Rough figures, taken from calculations and perturbed at random

Crystal & Space group & Case & Functional & Remark & Result \\
\hline
monoclinic ZrO2 & P21/c & nearest-neighbor pair of Nb replacing a Zr atom and Ge replacing a Zr atom & approximate HSE06 & - & binding energy (positive if they attract) (Ge_Zr(+1) + Nb_Zr(+1) → Ge_Zr–Nb_Zr(+2)) 0.04 eV \\
hafnon (HfSiO4) & - & complex of the O vacancy and the O vacancy at nearest-neighbour separation & approximate HSE06 & - & ε(0/-2) above the valence band maximum 6.1 eV \\
3C-SiC & F-43m & substitutional C on the Si site as a nearest neighbour of an empty Si lattice site & approximate HSE06 & C_Si–v_Si(+1) can rearrange into a lower defect; C_Si–v_Si can rearrange into a lower defect; v_Si(+1) can rearrange into a lower defect; v_Si can rearrange into a lower defect & binding energy (positive if they attract) (C_Si(0) + v_Si(+1) → C_Si–v_Si(+1)) 0.98 eV \\
fcc Ni & Fm$\bar{3}$m, cubic & vacancy-assisted diffusion of substitutional vanadium on Ni sites & approximate r²SCAN & - & migration barrier in all three dimensions 1.26 eV \\
rock-salt MgO & - & substitutional Sc on the Mg sublattice diffusing with a Mg vacancy [-1] & approximate r2SCAN & - & migration barrier (in all three dimensions) 3.07 eV \\
rhombohedral LaAlO3 & - & complex of a vacant lanthanum site and a hydrogen atom at an interstitial site & approximate HSE06 & the host may rearrange around v_La–H_i(+2); a lower state of v_La–H_i(+2) may be missing; the host may rearrange around v_La–H_i(+1) & transition level for +2/+1 relative to the VBM 0.27 eV \\
monoclinic HfO2 & - & nearest-neighbour configuration of one N atom in place of a host O atom and Si substituting for Hf & approximate HSE06 & - & binding energy of the neutral pair 0.77 eV \\
c-In2O3 & - & N replacing an O atom paired with a Zn_In substitution & approximate HSE06 & - & energy of the +4/+3 transition below the conduction band bottom 1.49 eV \\
wurtzite AlN & P63mc & Ca_Al-Zr_Al pair & approximate HSE06 & - & binding energy of the neutral pair 4.58 eV \\
beta-Ga2O3 & - & N in place of one O atom paired with a H_i interstitial & approximate HSE06 & - & transition level above valence band (+3/+2) 0.7 eV \\
cubic Y2O3 & Ia-3 & substitutional Ge on the Y site paired with Ca on the Y sublattice at nearest-neighbour distance & approximate HSE06 & - & CBM-referenced depth of ε(+2/+1) 5.36 eV \\
HfZrO4 & Pc & Al on Zr's site next to a vacancy of O, an ordered alloy & approximate HSE06 & - & fixed-charge binding energy for Al_Zr(-1) + v_O(0) → Al_Zr–v_O(-1) 0.6 eV \\
2H-MoS2 & - & first-neighbour pair formed by Nb at a site normally held by Mo and the F-on-S substitution & approximate HSE06 & - & transition level below conduction band (0/-1) 0.5 eV \\
diamond & - & Be on the C sublattice with the Be_C substitutional defect as its nearest neighbour & approximate HSE06 & - & binding energy of the -2 complex 2.23 eV \\
zinc-blende SiGe & F-43m & single F interstitial in the first coordination shell of a single As atom replacing Si, an ordered alloy & approximate HSE06 & F_i can rearrange into a lower defect & fixed-charge binding energy for As_Si(+1) + F_i(-1) → As_Si–F_i(0) 0.57 eV \\
GaAs & F-43m & Ge migration by the interstitial mechanism, zinc-blende, charge +2 & approximate r2SCAN & - & migration barrier (in all three dimensions) 1.45 eV \\
GeO2 & P42/mnm & Sr migration by the vacancy mechanism, rutile, on Ge's site, paired with a vacancy of Ge, charge -6 & approximate HSE06 & The guest and the vacancy have formal charges of one sign, so they may repel, and be kept together only by the definition & migration barrier (along [1 1 0]) 2.81 eV \\
wurtzite GaN & - & Fe_Ga-Si_Ga complex & approximate HSE06 & - & binding energy of the pair in charge state +1 0.01 eV \\
GaSb & F-43m & interstitial platinum diffusion, zinc-blende, charge 0 & approximate r2SCAN & - & migration enthalpy (in all three dimensions) 0.59 eV \\
α-quartz SiO2 & P3221 & C substituting for O paired with interstitial H at nearest-neighbour distance & approximate HSE06 & - & binding energy associated with C_O(-1) + H_i(+1) → C_O–H_i(0) 4.77 eV \\
crystalline InGaZnO4, with Ga and Zn ordered in rows & - & Ga substituting for Zn next to a missing In atom & approximate HSE06 & the host may rearrange around Ga_Zn–v_In(+1); Ga_Zn–v_In can rearrange into a lower defect & +1/-1 thermodynamic level (from VBM) 0.92 eV \\
h-BN & P63/mmc & nearest-neighbour configuration of one N atom in place of a host B atom and a single Si atom replacing B & approximate HSE06 & the host may rearrange around N_B–Si_B(0) & +1/0 level relative to the VBM 2.65 eV \\
wurtzite ZnO & P63mc & substitutional Ga on the Zn site paired with the N_O substitutional defect at nearest-neighbour distance & approximate HSE06 & the host may rearrange around N_O(+3) & Fermi-level-dependent binding energy at the valence band's top -1.27 eV \\
orthorhombic YF3 & - & interstitial Br atoms in the +1 charge state & approximate r2SCAN & - & migration barrier (along [0 1 0]) 0.9 eV \\
YOF & - & Cr(i)(+3), rhombohedral, unpaired electrons: 3 & approximate r2SCAN & r2SCAN's barrier changed by +0.56 eV from the smaller supercell to the larger, so it may not be converged in the cell's size; In r2SCAN the search met a form with two or more host atoms on other elements' sites, 2.6 eV under the path's top & hopping barrier for long-range diffusion (within the (0 0 1) plane) 3.81 eV \\
TiO2 & I41/amd & migration of interstitial Cl, anatase, charge +1 & approximate r2SCAN & - & activation energy for migration (within the (0 0 1) plane) 0.96 eV \\
α-Al2O3 & - & complex of Ca replacing an Al atom and an Y atom occupying an Al site & approximate HSE06 & - & ε(+2/+1) measured down from the conduction band edge 7.94 eV \\
rutile SnO2 & P42/mnm & N in place of one O atom paired with a H_i interstitial & approximate HSE06 & - & thermodynamic +2/+1 level above the valence band 0.6 eV \\
ZrSiO4 & I41/amd & O vacancy beside La in place of one Zr atom & approximate HSE06 & - & charge-neutral pair binding energy 3.2 eV \\